Estimates for ideal, clean interfaces

At the ML-r2SCAN+rVV10 level, Pmna PdP2O6(010) on I4/mmm Ba2ZrO4(001) shows an interface separation energy of 0.7 J/m².
At the ML-r2SCAN+rVV10 level, Fdd2 Ag2O3(010) on P-1 CaGe2O5(10-1) shows an interface separation energy of 2.1 J/m².
According to ML-r2SCAN+rVV10, CaHBr(001) with an Er(10-10) overlayer (remark: this method failed a lab check: work of separation) has an interface separation energy of 0.4 J/m².
At the ML-r2SCAN+rVV10 level, SrO2(001) with a Pt2Si(101) overlayer (remark: this method failed a lab check: work of separation) shows an interface separation energy of 0.7 J/m².
According to ML-r2SCAN+rVV10, PtSi(011) with a ZrGe(010) overlayer has an interface separation energy of 2.8 J/m².
According to ML-r2SCAN+rVV10, Pnnm CaCl2(100) on Cmc21 Ag2GeS3(110) has an interface separation energy of 0.2 J/m².
At the ML-r2SCAN+rVV10 level, V3Sb(110) with an Au(111) overlayer shows an interface separation energy of 3.9 J/m².
According to ML-r2SCAN+rVV10, P4/mbm Hf3Si2(111) on I41/amd TbVO4(110) (remark: this method failed a lab check: work of separation) has an interface separation energy of 2.3 J/m².
At the ML-r2SCAN+rVV10 level, cubic GeTe(100) with a SiC(110) [F-43m] overlayer shows an interface separation energy of 1.6 J/m².
At the ML-r2SCAN+rVV10 level, CaH2(001) with a Ti(10-10) overlayer (remark: this method failed a lab check: work of separation) shows an interface separation energy of 1.8 J/m².
According to ML-r2SCAN+rVV10, SrSb2O6(10-11) with a SrZnF4(112) overlayer has an interface separation energy of 1.4 J/m².
At the ML-r2SCAN+rVV10 level, CeO2(111) with a TaN(10-10) [P-6m2] overlayer (remark: this method failed a lab check: work of separation) shows an interface separation energy of 1.3 J/m².
According to ML-r2SCAN+rVV10, Ru(0001) with a CoSi2(111) overlayer has an interface separation energy of 4.4 J/m².
According to ML-r2SCAN+rVV10, V2AlC(0001) with a Ni3Si(100) overlayer has an interface separation energy of 5.9 J/m².
At the ML-r2SCAN+rVV10 level, Mo2GaC(0001) with a TiAl3(001) overlayer shows an interface separation energy of 5 J/m².
At the ML-r2SCAN+rVV10 level, LaSb(100) with an Yb(100) overlayer shows an interface separation energy of 1.4 J/m².
At the ML-r2SCAN+rVV10 level, Ag(001) on LiYF4(112) (scheelite structure) (remark: this method failed a lab check: a work of adhesion's change between two substrates) shows a work of interfacial separation per unit area of 0.4 J/m².
At the ML-r2SCAN+rVV10 level, Fm-3m Pd(110) on Pm-3n Mo3Ge(100) shows an interface separation energy of 4.8 J/m².
At the ML-r2SCAN+rVV10 level, I4/m Nb4N5(100) on P63/mmc PdTe(10-11) shows an interface separation energy of 1.8 J/m².
At the ML-r2SCAN+rVV10 level, CdSnAs2(110) with an YNi2(110) overlayer (remark: this method failed a lab check: work of separation) shows an interface separation energy of 2.7 J/m².
According to ML-r2SCAN+rVV10, R-3 MgPdF6(01-12) on Cmc21 Si2N2O(100) has an interface separation energy of 2.5 J/m².
At the ML-r2SCAN+rVV10 level, cubic C(100) with a LiZnN(100) overlayer shows an interface separation energy of 1.4 J/m².
At the ML-r2SCAN+rVV10 level, SrCl2(110) with a CoSi(110) overlayer (remark: this method failed a lab check: work of separation) shows an interface separation energy of 0.4 J/m².
At the ML-r2SCAN+rVV10 level, Ti6Ge5(010) with a δ-NbN(100) overlayer shows an interface separation energy of 2.3 J/m².